# A fitted model's guesses for real and hypothetical materials

compound, space group, case, theory, remark, result
amorphous As45Ge15P40, -, -, ML-r²SCAN, a learned potential made the glass, εs 15
In2AgAsS2, I-4m2, "nickel interstitial defect (Ni_i), growth conditions giving the lowest defect formation energy", ML-r2SCAN+rVV10 with HSE06 band edges, further charges may be stable, defect formation energy E^f for a mid-gap Fermi level 1.4 eV
"glassy Zn–B–Si–O (24.2 at.% Zn, 15.4 at.% B, 4.4 at.% Si and 56 at.% O)", -, -, ML-r2SCAN+rVV10, a learned potential made the glass, gravimetric density 4.0 g cm⁻³
Co2SrSb2 (116) surface, I4/mmm, -, ML-r²SCAN, -, surface energy per unit area 0.7 J/m2
ZnTbTlTe3, P21, -, ML-r²SCAN, -, high-frequency dielectric constant ε∞ (r2SCAN) 9
"Hf3Ga on top of a-ZrO2, with 2 O/nm² at the interface", -, -, ML-r²SCAN, a learned potential made the glass; this method failed a lab check, "effective gate work function φm,eff 3.6 eV"
Pnnm RuP2(101) on Pnma BaCO3(101), -, -, ML-r2SCAN+rVV10, this method failed a lab check, work of interfacial separation 0.6 J/m2
Hf3InN2, P63/mmc, -, ML-r²SCAN, -, modulus of elasticity in shear 115 GPa
Ge/In0.125Al0.3125Ga0.5625As heterostructure on a (001) Si0.25Ge0.75 substrate, -, -, ML-HSE06 + spin-orbit coupling, this method failed a lab check, conduction band offset ΔEc (positive if lower in the first layer) 0.1 eV
CaZr0.75Ti0.25O3/PbTiO3 heterostructure on a (001) LaAl0.75In0.25O3 substrate, -, -, an ML model of a dielectric-dependent hybrid + spin-orbit coupling, this method failed a lab check, conduction band offset ΔEc (positive if lower in the first layer) -1.2 eV
film of CdSb-type ZnAs(010) on orthorhombic NdGaO3(001), -, -, ML-r2SCAN+rVV10 with HSE06 band edges, 4f levels left out, valence band offset ΔEv (positive if lower in the substrate) 3.5 eV
amorphous SiO2/HfO2 with an oxide layer of 50% Be and 50% Y, -, -, ML-r²SCAN, a learned potential made the glass; this method failed a lab check; the HfO2 is largely crystalline, ΔVt -0.19 V
Ag2ZnSiS4, Pmn21, P on S's site, ML-DD-RSH-CAM, further charges may be stable, acceptor level (0/−1) above Ev 1.4 eV
SnFrSb, P63mc, -, ML-r2SCAN+rVV10, -, modulus of elasticity in shear 14 GPa
RhTa2La, P4/mmm, -, ML-r²SCAN, -, E_form -0.2 eV/atom
"Lu3Tl on top of a-HfO2, with 4.5 O/nm² at the interface", -, -, ML-r²SCAN, a learned potential made the glass; this method failed a lab check, "effective gate work function φm,eff 3.4 eV"